formula & symmetry & case & method & activation energy for migration [eV] \\
\hline
PdPtCuIn & F$\bar{4}$3m & vacancy-mediated Pd self-diffusion, path: the easiest & ML-r2SCAN on a learned potential's paths & 1.1 \\
Y$_2$Mg$_4$Ti$_2$O$_{11}$ & C2/m & vacancy-mediated O self-diffusion, ion charge: -2, path: the easiest & ML-HSE06 on a learned potential's paths & 0.7 \\
Mg3As2 & Ia-3 & Mg migration by the vacancy mechanism, charge: 2, path: the easiest & ML-r2SCAN on a learned potential's paths & 0.7 \\
NaErP4O12 & P21/c & Er migration by the vacancy mechanism, charge: 3, path: the easiest & ML-r2SCAN on a learned potential's paths & 2.9 \\
Be$_5$P$_2$C$_3$ & R$\bar{3}$m & vacancy-mediated Be self-diffusion, path: the easiest & ML-r2SCAN on a learned potential's paths & 1.2 \\
AgSe$_2$ & Pa$\bar{3}$ & migration of the Ag interstitial, path: the easiest & ML-r2SCAN on a learned potential's paths & 0.1 \\
MgAl4S7 & F-43m & Mg migration by the interstitial mechanism, charge: 3, path: the easiest & ML-HSE06 on a learned potential's paths & 0.9 \\
K3La2BiS6 & C2/m & La migration by the interstitial mechanism, charge: 3, path: the easiest & ML-HSE06 on a learned potential's paths & 1.4 \\